Estimates, from a fitted model

Columns: ML-estimated Debye θ [kelvin]; ML-estimated mean atomic volume [Å³/atom]
Ce7Ir3: 150, 27
Zr$_{2}$O: 440, 15.8
CuV$_{3}$: 430, 13.4
Gd2FeC8: 430, 12.0
ZrN$_{2}$: 710, 10.1
LuAl$_{2}$Sn: 300, 20
Mn$_{3}$Ge$_{0.92}$Ga$_{0.08}$: 390, 13.4
Rb$_{8}$AlAg$_{3}$O$_{4}$ (P2$_{1}$2$_{1}$2$_{1}$): 160, 28
Ba$_{0.94}$Sr$_{0.06}$Pb$_{3}$ (R$\bar{3}$m): 130, 33
LaPd$_{4}$As$_{12}$: 280, 19.6
In$_{0.25}$Sb$_{0.75}$: 170, 29
Y$_{2}$Co$_{2}$CrSi$_{4}$: 470, 15.4
AsSe$_{2}$NF$_{10}$ (Pbca): 180, 15.6
Ca(CoSb)$_{2}$: 260, 19.5
LaGdGe: 220, 28
BaPt$_{2}$S$_{4}$: 200, 22
Eu$_{2}$Mn$_{2}$O$_{7}$ (Fd$\bar{3}$m): 500, 11.3
FeP$_{2}$F$_{12}$: 260, 13.2
HoCd$_{20}$Pt$_{2}$: 200, 21
CaPrSi: 290, 28
Nb0.4Mo0.6: 390, 16.4
W5GeB2 (I4/mcm): 400, 12.7
Rh$_{15}$Ir$_{2}$O$_{15}$: 360, 11.2
HfNbCaVZr: 220, 22